# Properties predicted by machine learning for real and hypothetical materials

1. AlGaAg2Se4 in I-4, No. 82, vacancy on the Al sublattice, in the growth that favours it most: ML-r2SCAN+rVV10 with HSE06 band edges (remark: further charges may be stable) formation energy with Fermi level in mid gap 1.7 eV
2. PdK2As2 in Cmcm, No. 63, interstitial H: an ML model of the study of a defect (r2SCAN+rVV10, against HSE06's band edges) (remark: further charges may be stable) defect's formation energy in mid-gap, under the growth that favours it 1.3 eV
3. Zn2HgMgSe4 in C2, No. 5, vacancy on the Mg sublattice, in the growth that favours it most: ML-r2SCAN with HSE06 band edges (remark: further charges may be stable) formation energy with Fermi level in mid gap 1.4 eV
4. Y2O2S in P-3m1, N on S's site, in the growth that favours it most: ML-r2SCAN with HSE06 band edges (remark: further charges may be stable) formation energy with Fermi level in mid gap 1.8 eV
5. TiHf3O8 in P-1, No. 2, Ga substituting for Hf: an ML model of the study of a defect (r2SCAN, against HSE06's band edges) (remark: further charges may be stable) defect's formation energy in mid-gap, under the growth that favours it 1.2 eV
6. Bi2O2Se in R-3m, No. 166, Se antisite on the O site, in the growth that favours it most: ML-r2SCAN+rVV10 with HSE06 band edges (remark: further charges may be stable) formation energy with Fermi level in mid gap 2.1 eV
7. SnCdCu2TeSe3 in Cm, No. 8, interstitial H, in the growth that favours it most: ML-r2SCAN+rVV10 with HSE06 band edges (remark: further charges may be stable) formation energy with Fermi level in mid gap 1.5 eV
8. NpCu2Li2Se4 in C2/m, No. 12, vacancy on the Cu sublattice, in the growth that favours it most: ML-r2SCAN+rVV10 with HSE06 band edges (remark: further charges may be stable) formation energy with Fermi level in mid gap 0.1 eV
9. GaPt2Zr2Sb in I-42d, No. 122, Fe substituting for Sb, in the growth that favours it most: ML-r2SCAN with HSE06 band edges (remark: further charges may be stable) formation energy with Fermi level in mid gap 2.2 eV
10. LaNaSe2 in R-3m, No. 166, vacancy on the Na sublattice, in the growth that favours it most: ML-r2SCAN with HSE06 band edges (remark: further charges may be stable) formation energy with Fermi level in mid gap 0.5 eV
11. ZnAg2SiTe4 in I-4, No. 82, interstitial N, in the growth that favours it most: ML-r2SCAN+rVV10 with HSE06 band edges (remark: further charges may be stable) formation energy with Fermi level in mid gap 3.6 eV
12. Na3YP2O8 in C2/c, No. 15, Cr substituting for Na: an ML model of the study of a defect (r2SCAN+rVV10, against HSE06's band edges) (remark: further charges may be stable) defect's formation energy in mid-gap, under the growth that favours it 1.3 eV
13. Ba3Sc2P4 in Pnma, P vacancy, in the growth that favours it most: ML-r2SCAN+rVV10 with HSE06 band edges (remark: further charges may be stable) formation energy with Fermi level in mid gap 0.7 eV
14. Cd4Na3SbS8 in P1, No. 1, F substituting for S, in the growth that favours it most: ML-r2SCAN with HSE06 band edges (remark: further charges may be stable) formation energy with Fermi level in mid gap 1.0 eV
15. Al4GeS4 in Pa-3, No. 205, Cu substituting for Ge: an ML model of the study of a defect (r2SCAN, against HSE06's band edges) (remark: further charges may be stable) defect's formation energy in mid-gap, under the growth that favours it 2.1 eV
16. TiS2 in C2/m, Br on S's site, in the growth that favours it most: ML-r2SCAN with HSE06 band edges (remark: further charges may be stable) formation energy with Fermi level in mid gap 0.2 eV